Output of a DFT surrogate

ML-DFT-r2SCAN gives a neutral Sn vacancy in Zr5GaSn3 [P63/mcm] (Sn-rich) an E_f of 3.87 eV.